formula & symmetry & case & functional & diffusion barrier [eV] \\
\hline
orthorhombic Hf$_{3}$Zr intermetallic & No. 25 & vacancy-mediated Zr self-diffusion, path: the easiest & ML-r2SCAN on a learned potential's paths & 1.16 \\
monoclinic W$_{7}$Sb$_{8}$Se$_{14}$ & No. 8 & interstitial W (W$_{\mathrm{i}}$) diffusion, ion charge: 3, path: the easiest & ML-r2SCAN+rVV10 on a learned potential's paths & 1.32 \\
rhombohedral yttrium telluride Y$_{2}$Te$_{3}$ & No. 166 & vacancy-mediated Te self-diffusion, ion charge: -2, path: the easiest & ML-HSE06 on a learned potential's paths & 1.47 \\
orthorhombic ZrNGe & No. 62 & interstitial N (N$_{\mathrm{i}}$) diffusion, path: the easiest & ML-r2SCAN on a learned potential's paths & 0.96 \\
orthorhombic Ti$_{2}$Zn$_{3}$B$_{2}$H$_{12}$O$_{3}$ & No. 36 & vacancy-mediated Zn self-diffusion, ion charge: 2, path: the easiest & ML-HSE06 on a learned potential's paths & 0.90 \\
Ta3Ge & P42/n & Ta migration by the interstitial mechanism, path: the easiest & ML-r2SCAN on a learned potential's paths & 0.50 \\
Sc6TaGaC4 & Imm2 & Ga migration by the vacancy mechanism, path: the easiest & ML-r2SCAN on a learned potential's paths & 1.46 \\
monoclinic MgSc$_{2}$Zn$_{2}$Hg$_{4}$S$_{10}$ & No. 5 & vacancy-mediated Zn self-diffusion, ion charge: 2, path: the easiest & ML-r2SCAN+rVV10 on a learned potential's paths & 1.09 \\
Sr2ZrO4 & Pbam & Sr migration by the vacancy mechanism, charge: 2, path: the easiest & ML-r2SCAN on a learned potential's paths & 0.73 \\
monoclinic lanthanum yttrium bismuth carbide La$_{2}$Y$_{2}$BiC$_{3}$ & No. 12 & interstitial La (La$_{\mathrm{i}}$) diffusion, path: the easiest & ML-r2SCAN on a learned potential's paths & 0.65 \\
BiGaGe6O16 & P-1 & Ga migration by the interstitial mechanism, charge: 2, path: the easiest & ML-HSE06 on a learned potential's paths & 1.13 \\
orthorhombic calcium copper germanide Ca$_{3}$Cu$_{4}$Ge$_{4}$ & No. 71 & interstitial Ca (Ca$_{\mathrm{i}}$) diffusion, path: the easiest & ML-r2SCAN on a learned potential's paths & 0.49 \\